Machine-learning estimates, not calculations

At the ML-r2SCAN+rVV10 level, C2/c Pd5B2(100) on Pnnm InS(010) (remark: this method failed a lab check: work of separation) shows a work of separation (WoS) of 1.7 J/m².
According to ML-r2SCAN+rVV10, P-6m2 WN(10-12) on P-42m AgIn5Se8(001) (remark: this method failed a lab check: work of separation) has a work of separation (WoS) of 2.29 J/m².
At the ML-r2SCAN+rVV10 level, TiSi₂(010) [Fddd] on top of CuAu-I-type MnPt(101) shows a work of separation (WoS) of 3.13 J/m².
At the ML-r2SCAN+rVV10 level, cubic Rb₂Se(111) on top of tetragonal Sr₃SiO₅(110) shows a work of separation (WoS) of 0.77 J/m².
According to ML-r2SCAN+rVV10, the Os(0001)/MoSi₂(110) interface (remark: this method has passed no lab check, and failed one on pairs that react) has an interfacial cleavage energy of 4.76 J/m².
At the ML-r2SCAN+rVV10 level, cubic SrHg(100) on top of cubic K₂O(111) (remark: this method failed a lab check: work of separation) shows a work of separation (WoS) of 0.51 J/m².
At the ML-r2SCAN+rVV10 level, B2 NdHg(111) on top of Fe2P-type Pd₂Si(112̄1) shows a work of separation (WoS) of 2.51 J/m².
At the ML-r2SCAN+rVV10 level, the Re(0001)/NbSi₂(0001) interface (remark: this method has passed no lab check, and failed one on pairs that react) shows an interfacial cleavage energy of 4.54 J/m².
According to ML-r2SCAN+rVV10, cubic ZrRh₃(110) on top of tetragonal V₃B₂(100) has a work of separation (WoS) of 5.79 J/m².
At the ML-r2SCAN+rVV10 level, Cmcm HfGe2(010) on Pnma SrNbO3(101) shows a work of separation (WoS) of 2.1 J/m².
According to ML-r2SCAN+rVV10, Pnma Ir2Si(100) on I41/amd Sn(110) has a work of separation (WoS) of 2.99 J/m².
At the ML-r2SCAN+rVV10 level, cubic Rb₂Se(110) on top of cubic BeS(110) shows a work of separation (WoS) of 0.38 J/m².
At the ML-r2SCAN+rVV10 level, P3112 V6C5(0001) on I4/mcm Nb5Si3(110) shows a work of separation (WoS) of 5.25 J/m².
At the ML-r2SCAN+rVV10 level, α-Co₂Si(001) on top of orthorhombic Cu₃Sn(100) shows a work of separation (WoS) of 2.96 J/m².
According to ML-r2SCAN+rVV10, P-62m NaO(10-10) on Fm-3m Mg2Si(110) has a work of separation (WoS) of 1.4 J/m².
At the ML-r2SCAN+rVV10 level, hexagonal Ho(101̄0) on top of cubic KMgF₃(100) (remark: this method failed a lab check: work of separation) shows a work of separation (WoS) of 0.73 J/m².
According to ML-r2SCAN+rVV10, hexagonal Hf₃Al₃C₅(0001) on top of orthorhombic Si₂N₂O(010) (remark: this method failed a lab check: work of separation) has a work of separation (WoS) of 2.72 J/m².
At the ML-r2SCAN+rVV10 level, hexagonal Ho(0001) on top of orthorhombic BaCO₃(001) (remark: this method failed a lab check: work of separation) shows a work of separation (WoS) of 0.99 J/m².
According to ML-r2SCAN+rVV10, hexagonal TaB₂(101̄2) on top of tetragonal Nb₅Se₄(110) has a work of separation (WoS) of 2.05 J/m².
According to ML-r2SCAN+rVV10, hexagonal close-packed Os(101̄1) on top of orthorhombic YCuS₂(100) (remark: this method failed a lab check: work of separation) has a work of separation (WoS) of 2.13 J/m².
At the ML-r2SCAN+rVV10 level, tetragonal Ba₂PbO₄(001) on top of cubic LiBr(100) shows a work of separation (WoS) of 0.46 J/m².
According to ML-r2SCAN+rVV10, hexagonal LaCu₂(101̄1) on top of monoclinic Pd₇Se₂(001) has a work of separation (WoS) of 2.99 J/m².
According to ML-r2SCAN+rVV10, B1 NdS(100) on top of cubic CoSi₂(110) has a work of separation (WoS) of 1.91 J/m².
According to ML-r2SCAN+rVV10, orthorhombic GaO₂H(100) on top of trigonal Te(101̄0) has a work of separation (WoS) of 0.27 J/m².